Surrogate-model predictions

TbTe (100)/CaHCl (001); ML-r²SCAN+rVV10 (remark: this method failed a lab check: work of separation); interfacial work of separation: 0.33 J m-2
HfRu (110)/NiS (02-21); ML-r²SCAN+rVV10; interfacial work of separation: 3.25 J m-2
HfB2 (11-20)/GeS (001); ML-r²SCAN+rVV10 (remark: this method failed a lab check: work of separation); interfacial work of separation: 1.61 J m-2
ScAl3 (100)/Hf2Si (211); ML-r²SCAN+rVV10; interfacial work of separation: 3 J m-2
In (001)/Na2S (111); ML-r²SCAN+rVV10 (remark: this method failed a lab check: work of separation); interfacial work of separation: 0.38 J m-2
Ta (110)/Zr5Te4 (110); ML-r²SCAN+rVV10; interfacial work of separation: 2.11 J m-2
Sr2NI (0001)/CaMg2Sb2 (0001); ML-r²SCAN+rVV10; interfacial work of separation: 0.24 J m-2
Cc Cu2SnS3(010) on Pm-3m KMgH3(110); ML-r²SCAN+rVV10; interfacial work of separation: 1.12 J m-2
Nb3Au (110)/Bi12GeO20 (110); ML-r²SCAN+rVV10 (remark: this method failed a lab check: work of separation); interfacial work of separation: 3.41 J m-2
C2/m Sr2Ru3O10(100) on Pbam Y4C5(010); ML-r²SCAN+rVV10; interfacial work of separation: 3.91 J m-2
Ce (111) on top of N-terminated TaN (10−12) (tungsten carbide type); ML-r²SCAN+rVV10 (remark: this method has passed no lab check, and failed one on pairs that react); interfacial work of separation: 3.73 J m-2
Hf3AlN (001)/MoP (10-10); ML-r²SCAN+rVV10; interfacial work of separation: 3.63 J m-2